README: all listed values are machine-learned estimates of what the stated method would give and should not be cited as calculations or measurements. Some random noise has been added.

Using surrogate r2SCAN+rVV10, we find that the relaxed work of separation (impurity left on the energetically preferred surface) for an interface holding Al at an areal density of 5.5 nm^-2 between Pd(001) and tugarinovite-type MoO2(-101) (remark: this method has passed no lab check, and failed one on pairs that react) is 2.3 J/m2.
Within the surrogate HSE06 approximation, the binding energy (energy released when two neutral defects form a neutral pair) for one vanadium atom in place of a host N atom adjacent to one P atom in place of a host Si atom in Si2N2O (Cmc21) takes the value 1.6 eV.
In the case of the Pd(001)-on-Sr-ended SrSnO3(010) (orthorhombic perovskite structure) interface carrying 4.6 atoms of N per square nanometre (remark: this method failed a lab check: a work of adhesion's change between two substrates), the relaxed adhesion energy (work per area to split the interface, minimized over which surface keeps the impurity) from surrogate r2SCAN+rVV10 is 1.0 J/m².
Within surrogate HSE06, the binding energy (separated minus paired, all defects neutral) for the H interstitial in the first coordination shell of one P atom in place of a host La atom in hexagonal La2O3 comes to 1.2 eV.
What does surrogate r2SCAN give for the interfacial dopant segregation energy of substitutional Ga on the Ge site at the junction of TaGe2 (CrSi2 type) and Ge(111) (remark: an idealized interface)? -0.6 eV.
In the case of N on a host lattice site sitting between the Ti2In5 film and the Si(111) surface (remark: an idealized interface), the interface segregation energy (referenced to the dopant inside the semiconductor, negative if the best interface site attracts it) from surrogate r2SCAN is -3.2 eV.
Modelling one Sc atom in an interstitial position sitting between the PdGa (relaxed from COD 8103055) film and the Si(001) surface (remark: an idealized interface) with surrogate r2SCAN, one finds that the interface segregation energy (referenced to the dopant inside the semiconductor, negative if the best interface site attracts it) is about -2.6 eV.
Our surrogate HSE06 estimate of the binding energy of the added interstitial for a single S2V defect in Ge after capturing a single B interstitial (remark: all defects neutral) is 3.07 eV.
For Sn(100) on Co-ended CoSi(111) (FeSi structure) with 7.5e14 atoms/cm² of N trapped beneath the film (remark: this method has passed no lab check, and failed one on pairs that react), the work of separation at the surrogate r2SCAN+rVV10 level of theory is about 1.00 J/m².
Entry for Ni(001) deposited over S impurities at 6.8e14 cm⁻² on ZrO2(-111) (baddeleyite structure) (remark: this method failed a lab check: a work of adhesion's change between two substrates): surrogate r2SCAN+rVV10 work of adhesion (energy per area to part the interface into relaxed surfaces, leaving the impurity where the energy is lower) = about 0.7 J/m2.
For the work of adhesion (energy per area to part the interface into relaxed surfaces, leaving the impurity where the energy is lower) for the Co(0001)/Ta-ended tungsten carbide-type TaN(10-11) boundary decorated with an amount of H equivalent to 0.20 ML (remark: not checked against measurements), the surrogate r2SCAN value is 3.8 J/m².
For a layer of Pd(001) on a substrate of fluorite-type CdF2(111) with Cl at 8.8 atoms per nm² sandwiched between them (remark: this method failed a lab check: a work of adhesion's change between two substrates), we find the surrogate r2SCAN+rVV10 relaxed work of adhesion to be about 0.38 J/m2.
In surrogate HSE06, the pair binding energy (neutral charge states, negative if unbound) associated with substitutional Sb on the S site and a single As atom replacing W in adjacent positions in the bulk 2H-WS2 lattice is 0.65 eV.
